Within ML-r2SCAN+rVV10, amorphous B41Hf30Ti29 oxide (remark: a learned potential made the glass) is found to have a formation energy of -3.13 eV/atom.
Within ML-r2SCAN+rVV10, non-crystalline Zr$_{0.88}$Al$_{0.12}$O$_{1.94}$ (remark: a learned potential made the glass) is found to have a formation energy of -3.62 eV/atom.
Within ML-r2SCAN, a-Zr$_{0.5}$Cu$_{0.5}$ (remark: a learned potential made the glass) is found to have a formation energy of -0.04 eV/atom.
Within ML-r2SCAN+rVV10, amorphous Bi41Te59 (remark: a learned potential made the glass) is found to have a formation energy of -0.11 eV/atom.
Within ML-r2SCAN+rVV10, amorphous Ta42Ti32Sr26 oxide (remark: a learned potential made the glass) is found to have a formation energy of -3.24 eV/atom.
Within ML-r2SCAN+rVV10, non-crystalline B$_{0.59}$C$_{0.41}$ (ρ = 1.864 g/cm³) (remark: a learned potential made the glass) is found to have a formation energy of 0.41 eV/atom.
Within ML-r2SCAN+rVV10, non-crystalline Ge$_{0.05}$As$_{0.11}$Te$_{0.33}$Se$_{0.51}$ (remark: a learned potential made the glass) is found to have a formation energy of 0.01 eV/atom.
Within ML-r2SCAN+rVV10, non-crystalline Sn$_{0.33}$Ge$_{0.31}$S$_{0.36}$ (remark: a learned potential made the glass) is found to have a formation energy of -0.12 eV/atom.